Machine-learning estimates, not calculations

ML-predicted hybrid DFT (HSE06) run on wurtzite aluminum nitride (space group P6_3mc, hexagonal), complex formed by an iron-for-aluminum substitution and a strontium-for-aluminum substitution finished: binding energy of the complex (isolated defects minus complex) for Fe_Al⁰ + Sr_Al⁻¹ ⇌ (Fe_Al-Sr_Al)⁻¹ = 0.24 eV
surrogate hybrid DFT (HSE06) run on hafnon (hafnium silicate), complex formed by a magnesium-for-hafnium substitution and a nitrogen-for-oxygen substitution finished: binding energy of the complex (isolated defects minus complex) for Mg_Hf⁻¹ + N_O⁺² ⇌ (Mg_Hf-N_O)⁺¹ = 3.23 eV
estimated DFT (r2SCAN) run on θ-alumina, diffusion of interstitial iron, neutral finished: migration barrier = 0.15 eV
ML-predicted DFT (r2SCAN) run on tetragonal tin monoxide, diffusion of interstitial bromine, +3 charge state finished: migration barrier = 0.99 eV
ML-predicted hybrid DFT (HSE06) run on 4H-silicon carbide, complex formed by an oxygen-for-carbon substitution and an yttrium-for-carbon substitution (remark: shallow levels aren't counted) finished: (+3/+2) defect level above the top of the valence band = 0.56 eV
surrogate hybrid DFT (HSE06) run on ferroelectric orthorhombic hafnium oxide, complex formed by a silicon-for-oxygen substitution and an yttrium-for-hafnium substitution (remark: shallow levels aren't counted) finished: (+5/+3) defect level above the top of the valence band = 2.52 eV
surrogate hybrid DFT (HSE06) run on BAs (space group F-43m), Mn migration by the interstitial mechanism, zinc-blende, charge +3 finished: migration barrier = 2.1 eV
estimated hybrid DFT (HSE06) run on cubic scandium oxide, complex formed by an aluminum-for-scandium substitution and a zinc-for-scandium substitution finished: binding energy of the complex (isolated defects minus complex) for Al_Sc⁰ + Zn_Sc⁰ ⇌ (Al_Sc-Zn_Sc)⁰ = 0.33 eV
ML-predicted DFT (r2SCAN) run on ZnSe (space group F-43m), Mn migration by the interstitial mechanism, zinc-blende, charge +2 finished: migration barrier = 0.57 eV
ML-hybrid DFT (HSE06) run on GeO2 (space group P3121), C migration by the interstitial mechanism, α-quartz, charge +4 finished: migration barrier = 1.35 eV
estimated hybrid DFT (HSE06) run on rutile titanium dioxide (space group P4_2/mnm, tetragonal), complex formed by a boron-for-titanium substitution and a carbon-for-oxygen substitution (remark: shallow levels aren't counted) finished: (+3/+1) defect level above the top of the valence band = 2.88 eV
ML-estimated hybrid DFT (HSE06) run on h-boron nitride (space group P6_3/mmc, hexagonal), complex formed by a fluorine-for-nitrogen substitution and sodium in an interstitial position finished: binding energy of the complex (isolated defects minus complex) for F_N⁺¹ + Na_i⁺¹ ⇌ (F_N-Na_i)⁺² = -0.84 eV